Within ML-r2SCAN, Ge2TeS3 (I-4) (at 300 K) is found to have a percentage contribution of tunneling to thermal conductivity of 1.9. Within ML-r2SCAN, Bi3IrP2 (bismuth iridium phosphide) (Pmc21, No. 26) (remark: probably metallic, and in good metals electrons carry most of the heat) is found to have a κL,min of 0.494 W/m-K.